Estimated by a model fitted to DFT

surrogate HSE06 gives P occupying one Hf site next to Si at a site normally held by O in o-HfO2 in Pca21 a complex binding energy, P_Hf(+1) + Si_O(+2) → P_Hf–Si_O(+3) of 2.59 eV.

surrogate HSE06 predicts that a single Ga atom replacing B and a vacant N site on neighbouring sites in cubic BN has a pair binding energy at total charge +2 of 1.82 eV.

estimated HSE06 gives one In atom in place of a host Si atom immediately neighbouring Mg occupying one Si site in β-Si3N4 a pair binding energy at total charge +1 of 0.86 eV.

ML-estimated HSE06 predicts that the Mo_Ga-Ti_Ga pair in beta-Ga2O3 in C2/m has a binding energy when E_F lies at the conduction band's bottom of 0.05 eV.

ML-HSE06 predicts that a complex of a P_Ge substitution and a Li atom at an interstitial site in Ge-I has a binding energy (positive if they attract) (Fermi level at the valence band's top) of -0.38 eV.

surrogate HSE06 gives a nearest-neighbor pair of a N interstitial and substitutional S on the O sublattice in α-quartz SiO2 a charge-conserving binding energy for S_O(0) + N_i(-1) → S_O–N_i(-1) of 0.39 eV.

ML-estimated HSE06 predicts that the As_Te-Fe_i complex in zinc-blende CdTe has a binding energy (positive if they attract) (As_Te(-1) + Fe_i(0) → As_Te–Fe_i(-1)) of 0.24 eV.

ML-HSE06 gives the V_In defect next to the Cl-on-O substitution in cubic In2O3 a binding energy for Cl_O(+1) + v_In(+1) → Cl_O–v_In(+2) of 1.08 eV.

ML-predicted HSE06 gives interstitial Si beside a C atom at an interstitial site in silicon a neutral complex dissociation energy of 3.27 eV.

surrogate HSE06 predicts that a nearest-neighbor pair of interstitial K and Fe at an In site in CuAu-I ordered InGaAs2 in P-4m2 (an ordered alloy) has a pair binding energy (Fe_In(0) + K_i(+1) → Fe_In–K_i(+1)) of 0.16 eV.

ML-predicted HSE06 gives H at an interstitial site with an extra Cu atom between lattice sites as its nearest neighbour in cubic ZnSe a complex binding energy, Cu_i(+1) + H_i(-1) → Cu_i–H_i(0) of 1.02 eV.

estimated HSE06 predicts that Cd on Ga's site next to Zr on Ga's site in zinc-blende GaAs in F-43m has a neutral complex dissociation energy of 1.66 eV.

surrogate HSE06 predicts that the V_Zr-F_i complex in baddeleyite (ZrO2) has a fixed-charge binding energy (q = -3) of 1.5 eV.

surrogate HSE06 gives C substituting for La paired with a V_La vacancy in hexagonal La2O3 an energy released by the reaction C_La(+1) + v_La(-1) → C_La–v_La(0) of 0.82 eV.

estimated HSE06 predicts that a nearest-neighbor pair of a Zn vacancy and a Sr_Zn substitution in wurtzite ZnO has a binding energy for Sr_Zn(0) + v_Zn(-1) → Sr_Zn–v_Zn(-1) of 0.64 eV.

ML-predicted HSE06 gives In at a Sn site paired with interstitial Cu in alpha-SnO in P4/nmm a binding energy (positive if they attract) (In_Sn(-1) + Cu_i(+1) → In_Sn–Cu_i(0)) of 0.35 eV.